Surrogate-model predictions

Compound & Functional & Remark & Work of separation [J/m²] \\
\hline
R-3m B13C2(0001) on P6/mmm SrPd5(0001) & surrogate r²SCAN+rVV10 & - & 4.48 \\
corundum-type Al2O3 (11−20)–La (111) interface & surrogate r²SCAN+rVV10 & this method failed a lab check: a work of adhesion's change between two substrates & 1.62 \\
SrSn (010) on top of LaGa2 (0001) & surrogate r²SCAN+rVV10 & - & 1.3 \\
Ni3Ge (100) on top of LaRu2 (100) & surrogate r²SCAN+rVV10 & - & 3.97 \\
Cmc21 Ag2GeS3(010) on Pbam Ca2SnO4(010) & surrogate r²SCAN+rVV10 & - & 1.14 \\
Cu3Au(111) on V2C(110) (ζ-Fe2N structure) & surrogate r²SCAN+rVV10 & this method has passed no lab check, and failed one on pairs that react & 3.31 \\
LiTl (110) on top of Sr2In2O5 (100) & surrogate r²SCAN+rVV10 & this method failed a lab check: work of separation & 2.31 \\
Li2O (111)–Ca (001) interface & surrogate r²SCAN+rVV10 & this method failed a lab check: a work of adhesion's change between two substrates & 0.42 \\
DyH2 (111) on top of hexagonal MoS2 (0001) & surrogate r²SCAN+rVV10 & this method failed a lab check: work of separation & 1.07 \\
Pmmn RuB2(001) on I4/mmm HfH2(112) & surrogate r²SCAN+rVV10 & - & 3.26 \\
Pd(001) on Sn-ended CaSnO3(010) (orthorhombic perovskite structure) & surrogate r²SCAN+rVV10 & this method failed a lab check: a work of adhesion's change between two substrates & 1.96 \\
Co2B (110) on top of Na3Sb (10-10) & surrogate r²SCAN+rVV10 & this method failed a lab check: work of separation & 1.65 \\
Ni3Ge (110) on top of InGaP2 (112) [zincblende (110)] & surrogate r²SCAN+rVV10 & this method failed a lab check: work of separation & 3.01 \\
R-3c CaCO3(0001) on R-3c GaF3(0001) & surrogate r²SCAN+rVV10 & - & 1.1 \\
Rh2P (100) on top of NbGa3 (101) & surrogate r²SCAN+rVV10 & - & 4.32 \\
Im-3m Na(111) on Fd-3m LiGa(111) & surrogate r²SCAN+rVV10 & - & 0.7 \\
triclinic HfZrO4 (110) [baddeleyite (110)] on top of TiO2 (110) (P4_2/mnm) & surrogate r²SCAN+rVV10 & - & 1.03 \\
Ta5Si3 (211) on top of Hf (0001) & surrogate r²SCAN+rVV10 & - & 4.07 \\
I41md NbP(001) on P-3m1 MgAl2C2(10-11) & surrogate r²SCAN+rVV10 & this method failed a lab check: work of separation & 3.05 \\
Fm-3m Ag(100) on I4/mmm Rb2HgO2(001) & surrogate r²SCAN+rVV10 & this method failed a lab check: work of separation & 0.33 \\
TmTl (111) on top of B6O (10-11) & surrogate r²SCAN+rVV10 & this method failed a lab check: work of separation & 3.31 \\
NbTe4 (100) on top of Ti5Se4 (100) & surrogate r²SCAN+rVV10 & - & 0.64 \\
P21/c Pd7Se2(10-1) on Fd-3m La2Sn2O7(100) & surrogate r²SCAN+rVV10 & this method failed a lab check: work of separation & 1.44 \\
MgS (100) on top of AgCuS (010) & surrogate r²SCAN+rVV10 & - & 0.4 \\
Ag3AsS4 (010) on top of NaYS2 (0001) & surrogate r²SCAN+rVV10 & - & 0.44 \\
Ni3N (0001) on top of Ca (111) & surrogate r²SCAN+rVV10 & - & 3.24 \\
HfTe5 (010) on top of NdPdBi (110) & surrogate r²SCAN+rVV10 & this method failed a lab check: work of separation & 0.88 \\
Cu3Sn (021) on top of Pd7Se4 (110) & surrogate r²SCAN+rVV10 & - & 2.16 \\
AuZn (100) on top of BaF2 (111) & surrogate r²SCAN+rVV10 & this method failed a lab check: work of separation & 0.46 \\
CrO2 (110) on top of Mo (100) & surrogate r²SCAN+rVV10 & - & 3.29 \\
LaRh (111) on top of Mg (0001) & surrogate r²SCAN+rVV10 & - & 1.62 \\
SrSn (010) on top of LaMg3 (110) & surrogate r²SCAN+rVV10 & - & 0.93 \\